These calculated values have been blurred a little, so none is exact

With approximate DFT-HSE06, we obtain for a Mg dopant on a Hf site adjacent to a La dopant on a Hf site in ferroelectric orthorhombic hafnia (remark: the host may rearrange around Mg_Hf(0)) a binding energy (positive if they attract) (between neutral defects) of 1.45 eV.